## silver rubidium vanadium chloride (AgRb2VCl6) (C2/m, #12)
ML-r2SCAN+U+rVV10 results
hole effective mass mp*: 4.6 m_0

## intermetallic TaAgSn2 (P4/mmm, #123), neutral tin-site vacancy (V_Sn), μ_Sn at the Sn-rich limit
ML-r2SCAN meta-GGA results
ΔEf: -0.01 eV

## intermetallic HfGa2Co6Hg3 (C2/m, #12)
ML-r2SCAN meta-GGA results
room-temperature resistivity: 34.9 μΩ cm

## Ag1 Au13 K2 Mg15 Zn12 (Pm, #6)
ML-r2SCAN meta-GGA results
incompressibility: 55 GPa

## lithium zinc zirconium sulfide (LiZn2ZrS4) (I-42m, #121), zinc-site gallium (Ga_Zn)
ML-DD-RSH-CAM results
remark: further charges may be stable
(+/0) defect level above the top of the valence band: 1.49 eV

## amorphous BaTiO3/ML MoS2
ML-r2SCAN with hybrid band edges results
remark: a learned potential made the glass; this method failed a lab check
conduction-band offset ΔEc (barrier for electrons): 3.34 eV

## amorphous Sc0.6Sm0.4O1.5/GaN
ML-r2SCAN with hybrid band edges results
remark: a learned potential made the glass; this method failed a lab check; 4f levels left out
conduction-band offset ΔEc (barrier for electrons): 1.54 eV

## amorphous Ti0.7Sr0.3O1.7 on monolayer MoS2
ML-r2SCAN with hybrid band edges results
remark: a learned potential made the glass; this method failed a lab check
conduction-band offset ΔEc (barrier for electrons): 1.95 eV

## amorphous N53Ga31Bi16 oxide
ML-r2SCAN meta-GGA results
remark: a learned potential made the glass
DC dielectric constant: 10.3

## crystalline Ni3Ir on amorphous HfO2 with 4.5 O/nm² between them
ML-r2SCAN meta-GGA results
remark: a learned potential made the glass; this method failed a lab check
EWF: 5.46 eV

## Cs2TaW3O12 (C2), (11-1) surface, from the bulk band edges
ML-HSE06 hybrid DFT results
ionization energy: 5.39 eV

## Ag2 Cu3 Ni3 O12 S1 (P-1, #2)
ML-r2SCAN+U results
conduction-band effective mass: 4.6 m_0